ML estimates for known or invented materials:

* monoclinic YAgHfSe$_4$ [C2/m, #12]: ML-DFT (r2SCAN) hole effective mass 0.5 m_e
* monoclinic Ba$_6$Ce$_2$NiMo$_3$O$_{18}$ [P2$_1$/m, #11]: ML-r2SCAN+U ΔH$_f$ -2.9 eV atom⁻¹
* amorphous Si53Y26Mg21 oxide: ML-DFT (r2SCAN) (remark: a learned potential made the glass) formation energy -3.2 eV atom⁻¹
* monoclinic TlB$_{10}$IrO$_2$F$_{14}$ [P2$_1$/c, #14]: ML-r2SCAN+rVV10 hole effective mass 9 m_e